# Values estimated by a neural network for possibly hypothetical materials

crystal, symmetry, method, remark, result
Sc8TaFeCu2S8, Pnma, ML-r2SCAN meta-GGA, -, bulk resistivity at room temperature 106 micro-ohm cm
ScRu contact on InGaP2(110), -, ML-r2SCAN with HSE06 band edges, this method failed a lab check, n-type Schottky barrier height 0.72 eV